Machine-learning estimates, not calculations

surrogate r²SCAN+rVV10 gives Ca(111)/quartz-type GeO$_{2}$(0001) (remark: this method failed a lab check: a work of adhesion's change between two substrates) an ideal work of separation (W$_{sep}$) of 1.67 J/m^2. surrogate r²SCAN+rVV10 gives P6/mmm YCu5(0001) on Pmmn Cu3Al(001) a separation work of 3.34 J/m^2. surrogate r²SCAN+rVV10 predicts that a cubic Nb$_{3}$Sn(100)/tetragonal CaWO$_{4}$(001) stack (remark: this method failed a lab check: work of separation) has a separation work of 1.73 J/m^2. surrogate r²SCAN+rVV10 predicts that a cubic HoAs(100)/tetragonal TaBO$_{4}$(110) stack (remark: this method failed a lab check: work of separation) has a separation work of 0.86 J/m^2. surrogate r²SCAN+rVV10 gives a cubic ScPt$_{3}$(100)/cubic PtP$_{2}$(100) stack (remark: this method failed a lab check: work of separation) a separation work of 3.76 J/m^2. surrogate r²SCAN+rVV10 predicts that an orthorhombic WP$_{2}$(010)/hexagonal GaN(10$\bar{1}$0) stack (remark: this method failed a lab check: work of separation) has a separation work of 2.26 J/m^2. surrogate r²SCAN+rVV10 gives a monoclinic MoO$_{2}$(010)/cubic SrCl$_{2}$(110) stack (remark: this method failed a lab check: work of separation) a separation work of 0.59 J/m^2. surrogate r²SCAN+rVV10 gives a cubic Nb(110)/cubic Pd$_{3}$Sn(110) stack a separation work of 4.02 J/m^2. surrogate r²SCAN+rVV10 predicts that a monoclinic Sr$_{2}$Ru$_{3}$O$_{10}$(10$\bar{1}$)/tetragonal FePt(100) stack has a separation work of 3.74 J/m^2. surrogate r²SCAN+rVV10 gives a tetragonal IrO$_{2}$(110)/tetragonal Mo$_{2}$N(001) stack a separation work of 3.58 J/m^2. surrogate r²SCAN+rVV10 predicts that a rhombohedral PdCoO$_{2}$(01$\bar{1}$2)/cubic YNiSb(110) stack (remark: this method failed a lab check: work of separation) has a separation work of 2.67 J/m^2. surrogate r²SCAN+rVV10 predicts that a hexagonal TaGe$_{2}$(10$\bar{1}$1)/tetragonal Sn(110) stack has a separation work of 1.88 J/m^2.